Machine-learning estimates, not calculations

Task: estimate the ML-HSE06 result for Ga atom at an interstitial site, q = +3 in ZnTe [F-43m] (zinc-blende).
Answer: migration barrier 1.05 eV